Machine-learning estimates, not calculations

We ran ML-r2SCAN+rVV10 on tetragonal PbClF(001)/cubic YNiBi(100) and found that its work of separation is 0.67 J/m^2.

When Sc(0001) on top of PdCoO2(01−12) is calculated with ML-r2SCAN+rVV10 (remark: this method has passed no lab check, and failed one on pairs that react), the work of separation is 4.17 J/m^2.